Ba5Pt6Y [Immm]
functional: ML-r2SCAN
compression modulus: 56 GPa

C14H14Ga2Ra2O5 [R3]
functional: ML-r2SCAN+rVV10
compression modulus: 20.2 GPa

Lu2O4V [C2/c]
functional: ML-r2SCAN+U+rVV10
compression modulus: 161 GPa

Cr2Ti6N8Te [Cmmm]
functional: ML-r2SCAN
compression modulus: 190 GPa